In0.9375Ga0.0625P/Al0.125Ga0.875Sb on In0.46Al0.54As(001) by ML-HSE06+SOC (remark: this method failed a lab check) -> electron barrier from the first layer into the second 0.6 eV